Estimates, from a fitted model

For each compound: ML-estimated band gap energy [eV]; ML-estimated thermal conductivity k [W/mK]; ML-estimated coefficient of linear thermal expansion [10⁻⁶/K]
Li₂TeI₆ is 1.7, 0.58, 36.7
Sr₆Te₅S is 3.4, 3.22, 15.2
NaZn₄As₃O₁₂ is 4.0, 2.52, 10.2
Rb₀.₂Na₀.₈ScSe₂ is 2.2, 2.09, 18.1
SRu₀.₃Pd₀.₇ is 0.60, 6.1, 7.6
Mg₀.₄Mn₀.₆GeN₂ (No. 33) is 2.7, 10.7, 5.2
Cs₆Mn₂Rh₄O₁₁ is 1.5, 1.93, 15.9
strontium samarium oxide is 5.0, 2.03, 11.4